Surrogate-model predictions

Formula; Space group; Case; Method; Result
4H-carborundum; P6_3mc, No. 186; defect pair of F substituting for Si and Ga substituting for Si; estimated hybrid DFT (HSE06); binding energy (energy released on pairing) for F(Si)^••• + Ga(Si)′ ⇌ (F(Si)-Ga(Si))^•• 1.53 eV
monoclinic HfO2; P21/c; P on O's site next to Y on Hf's site; ML-estimated hybrid DFT (HSE06); binding energy (energy released on pairing) for P(O)^••••• + Y(Hf)′ ⇌ (P(O)-Y(Hf))^•••• 1.45 eV